Surrogate-model predictions

| formula | symmetry | system | method | remark | result |
|---|---|---|---|---|---|
| rhombohedral LaAlO3 | R-3c | complex of Ga at a site normally held by O and K substituting for La at nearest-neighbour separation | surrogate HSE06 | shallow levels aren't counted | ε(+5/+3) − E_V 0.08 eV |
| 2H-MoS2 | P63/mmc | Hf on Mo's site next to P on S's site | ML-HSE06 | shallow levels aren't counted | transition level below conduction band (-2/-3) 0.21 eV |
| 4H-SiC | - | Cl-on-C substitution and the Cl_C substitutional defect side by side | estimated HSE06 | - | charge-neutral pair binding energy 1.17 eV |
| Pt | Fm-3m | P(Pt) diffusing via V(Pt), fcc | estimated r2SCAN | - | activation energy for migration 0.63 eV |